Approximate values from a learned model for known or invented materials (not calculations):

Ca2FePt3V4 (space group P-4m2, tetragonal) by ML-r2SCAN meta-GGA -> ν 0.32
Be2Al5CuTe3O17 (space group C2/c, monoclinic) by ML-r2SCAN meta-GGA -> ν 0.25
PdTeO4 (space group P2/c, monoclinic) by ML-r²SCAN+U -> ν 0.32
MgFe(NO4)2 (space group R3m) by ML-r²SCAN+U -> ν 0.35
CrRuRhSi (space group F-43m, cubic) by ML-r2SCAN meta-GGA -> ν 0.33
CaZn3Al4 (space group P4/mmm) by ML-r2SCAN meta-GGA -> ν 0.24
La8Fe2Ir (space group C2/m) by ML-r2SCAN meta-GGA -> ν 0.31
Sr6Mg5In (space group Cmmm, orthorhombic) by ML-r2SCAN meta-GGA -> ν 0.24
CsP (space group P-6m2, hexagonal) by ML-r2SCAN meta-GGA -> ν 0.32
Sr2IrO4 (distrontium iridium tetroxide) (space group I4/mmm, tetragonal) by ML-r2SCAN meta-GGA -> ν 0.30
Hf5Ag (space group C2/m, monoclinic) by ML-r2SCAN meta-GGA -> ν 0.30
Ni5Ir2Se (space group Fmm2, orthorhombic) by ML-r2SCAN meta-GGA -> ν 0.33